| Crystal | Symmetry | System | Theory | Remark | Result |
|---|---|---|---|---|---|
| bilayer Au2Te3O10 | - | - | ML-r2SCAN+rVV10 | this method failed a lab check | work of adhesion 0.583 J/m^2 |
| orthorhombic As2 Ga3 Sb1 | I222 | - | ML-r2SCAN+rVV10 | - | shear modulus 41.8 GPa |
| a-Si0.9Pd0.1O2/4H-SiC insulator-semiconductor interface | - | - | ML-r2SCAN with hybrid band edges | a learned potential made the glass; this method failed a lab check | band offset CBM(insulator) − CBM(semiconductor) 2.19 eV |
| In0.625Al0.375As/Al0.25Ga0.75As0.9375Sb0.0625 interface grown on GaAs(001) | - | - | ML-HSE06+SOC | this method failed a lab check | band offset VBM(first layer) − VBM(second layer) 0.04 eV |
| monoclinic As4 Ni11 Y1 | Pm | - | ML-r2SCAN | without LO-TO splitting | highest phonon wavenumber at q = 0 (without LO–TO splitting) 312 cm⁻¹ |
| orthorhombic K2 O3 Sn1 | Pnma | - | ML-r2SCAN | without LO-TO splitting | highest phonon wavenumber at q = 0 (without LO–TO splitting) 701 cm⁻¹ |
| glassy 84Ta2O5-14Sc2O3-2Al2O3 (mol%) | - | - | ML-r2SCAN+rVV10 | a learned potential made the glass | density (d) 7.19 g/cc |
| tetragonal Ir2 Y3 Zn1 | P4/mmm | - | ML-r2SCAN | - | predicted band gap 0.00 eV |
| triclinic N8 Na5 V4 | P1 | neutral vanadium vacancy (Vac_V), V-rich chemical potentials | ML-r2SCAN | - | ΔEf 5.91 eV |
| crystalline MgZrN2 electrode on a-HfO2, with 2 O/nm² at the interface | - | - | ML-r2SCAN | a learned potential made the glass; this method failed a lab check | EWF 4.27 eV |
| orthorhombic K2 O5 Th2 (010) | Pnna | - | ML-r2SCAN | - | IP 3.59 eV |
| trigonal B3 Ca3 O14 Si2 Ta1 | P321 | - | ML-r2SCAN | - | shear modulus 61 GPa |
| tetragonal Cd1 Cu2 Ge1 Se4 | I-42m | neutral cadmium vacancy (V_Cd), Cd-rich chemical potentials | ML-r2SCAN | - | ΔEf 1.45 eV |
| orthorhombic Fe2 Ge1 O1 | Pna21 | - | ML-r2SCAN | - | predicted band gap 0.00 eV |
| amorphous SiO2/HfO2 with an oxide layer of 50% Dy and 50% Zr | - | - | ML-r2SCAN | a learned potential made the glass; this method failed a lab check; the HfO2 is largely crystalline | Vt shift -0.233 V |
| orthorhombic Al1 B1 O9 Ru1 Sr2 | Ccc2 | - | ML-r2SCAN+U | - | predicted band gap 0.61 eV |
| Rb7AlCu2Sn7Br27 | Cc | - | ML-r2SCAN+U+rVV10 and HSE06 | - | ε(0) 14.6 |
| a-Sr0.9Tm0.1B1.1/GaN insulator-semiconductor interface | - | - | ML-r2SCAN with hybrid band edges | a learned potential made the glass; this method failed a lab check; 4f levels left out | band offset CBM(insulator) − CBM(semiconductor) 0.78 eV |
| K4Pd3S2 | P-3m1 | - | ML-r2SCAN | - | shear modulus 13.5 GPa |
| In0.0625Al0.875Ga0.0625N/Mg0.1875Zn0.8125O interface grown on GaN(10−10) | - | - | ML-HSE06+SOC | this method failed a lab check | band offset VBM(first layer) − VBM(second layer) -0.39 eV |
| Pd2CuAl | Fm-3m | (110) surface | an ML model of the study of adsorption in HSE06 (starting from r2SCAN+rVV10's structures) | - | sulfur adsorption energy calculated with the HSE06 hybrid functional -1.29 eV |
| Nb3V electrode on a-HfO2, with 4.5 O/nm² at the interface | - | - | ML-r2SCAN | a learned potential made the glass; this method failed a lab check | EWF 3.94 eV |
| NbIr electrode on a-ZrO2, with 4.5 O/nm² at the interface | - | - | ML-r2SCAN | a learned potential made the glass; this method failed a lab check | EWF 4.30 eV |
| Rb2PdS2 | Cmc21 | - | ML-HSE06 | - | high-frequency relative permittivity 4.77 |